Estimates for ideal, clean interfaces

{"formula": "P213 CoSi (110) on Cmmm Ta5B6 (010)", "xc": "estimated r2SCAN+rVV10", "interface separation energy [J/m^2]": 3.7}
{"formula": "Fddd TiSi2 (010) on P63/mcm Y5Si3 (10-10)", "xc": "estimated r2SCAN+rVV10", "interface separation energy [J/m^2]": 2.6}
{"formula": "R-3m MoB2 (10-14) on Fdd2 Sr3As4 (010)", "xc": "estimated r2SCAN+rVV10", "remark": "this method failed a lab check: work of separation", "interface separation energy [J/m^2]": 1.8}
{"formula": "P-3m1 Ta2C (10-10) on R-3 Mo3Te4 (10-11)", "xc": "estimated r2SCAN+rVV10", "interface separation energy [J/m^2]": 2.5}
{"formula": "R-3 CaSnO3(10-14) on Pnma PrScO3(100)", "xc": "estimated r2SCAN+rVV10", "interface separation energy [J/m^2]": 2.2}
{"formula": "Fm-3m CoSi2 (110) on I4/mmm WSi2 (110)", "xc": "estimated r2SCAN+rVV10", "interface separation energy [J/m^2]": 4}
{"formula": "I-42d CuInSe2 (110) on Pm-3m SrTiO3 (100)", "xc": "estimated r2SCAN+rVV10", "interface separation energy [J/m^2]": 0.7}
{"formula": "Fm-3m Au (100) on Fm-3m Pd (111)", "xc": "estimated r2SCAN+rVV10", "interface separation energy [J/m^2]": 3}
{"formula": "Ga (010)–Mg-terminated MgB2 (0001) interface", "xc": "estimated r2SCAN+rVV10", "remark": "this method has passed no lab check, and failed one on pairs that react", "work of interfacial separation per unit area [J/m^2]": 2.1}
{"formula": "Pm-3m LaCd (111) on P42/mnm GeO2 (100)", "xc": "estimated r2SCAN+rVV10", "remark": "this method failed a lab check: work of separation", "interface separation energy [J/m^2]": 2.2}
{"formula": "Pm-3m TbZn(100) on Pm-3m CoGa(110)", "xc": "estimated r2SCAN+rVV10", "interface separation energy [J/m^2]": 3.1}
{"formula": "Pm-3m TmAu(111) on Fm-3m PaN(100)", "xc": "estimated r2SCAN+rVV10", "interface separation energy [J/m^2]": 2.1}
{"formula": "P63/mmc AuSn (0001) on P6322 Ni3N (10-11)", "xc": "estimated r2SCAN+rVV10", "interface separation energy [J/m^2]": 3.2}
{"formula": "Pbca PdSe2(001) on Fddd SrN6(001)", "xc": "estimated r2SCAN+rVV10", "interface separation energy [J/m^2]": 0.2}
{"formula": "Cmcm NiB (010) on P63mc AlN (10-10)", "xc": "estimated r2SCAN+rVV10", "remark": "this method failed a lab check: work of separation", "interface separation energy [J/m^2]": 1.9}
{"formula": "V (110)–ε-TaN-type TaN (11−20) interface", "xc": "estimated r2SCAN+rVV10", "remark": "this method has passed no lab check, and failed one on pairs that react", "work of interfacial separation per unit area [J/m^2]": 4.7}